Estimates only: a machine-learned model predicted what each named method would give, and no value below is a calculation or measurement. Some random noise has been added.

Our ML-HSE06 estimate of the interstitial detachment energy (cost of moving the added interstitial far from the cluster, all species neutral) for the complex formed when a single O interstitial joins a vacancy with two Bi on neighbouring lattice sites in Ge (Fd-3m) is 1.8 eV.
We consider Cr at a site normally held by Si adjacent to an extra Al atom between lattice sites in SiGe (F-43m), for which the ML-HSE06 binding energy (separated minus paired, all defects neutral) is about 2.2 eV.
Density functional theory with ML-HSE06 puts the cumulative binding energy for the Te2Sb2V cluster in Si (remark: all defects neutral) at 8.7 eV.
ML-HSE06 | a monovacancy with two As and two P substituted in its first shell in germanium | vacancy-dopant cluster binding energy (amount by which the neutral cluster lies below all its isolated neutral parts) | 6.4 eV
Result for a complex of Hf at a site normally held by Si and a single Zn atom replacing Si at nearest-neighbour separation in SiGe, ordered as zinc blende (the real alloy is random) (remark: all defects neutral), ML-HSE06 level, binding energy: 0.61 eV.
The ML-HSE06 functional places the binding energy (neutral pair relative to its separate neutral parts, positive if bound) for SiGe, ordered as zinc blende (the real alloy is random) containing a single Na atom replacing Ge and the P_Si substitutional defect as nearest neighbours at about 2.15 eV.
